Estimated by a model fitted to DFT

anatase TiO2, V_Ti defect and the Mn_Ti substitutional defect on neighbouring sites by surrogate HSE06 => binding energy (positive if they attract) (Mn_Ti(-1) + v_Ti(-4) → Mn_Ti–v_Ti(-5)) -0.24 eV
zinc-blende BAs, interstitial Na directly beside the Be-on-B substitution by estimated HSE06 => charge-conserving binding energy for Be_B(-1) + Na_i(+1) → Be_B–Na_i(0) 0.7 eV
2H-WSe2 in P63/mmc, O atom occupying a Se site next to a Te_Se substitution by surrogate HSE06 => pair binding energy at total charge 0 0.1 eV
β-Ga2O3, C interstitial immediately neighbouring the F_O substitutional defect by ML-estimated HSE06 => binding energy for all-neutral constituents 0.35 eV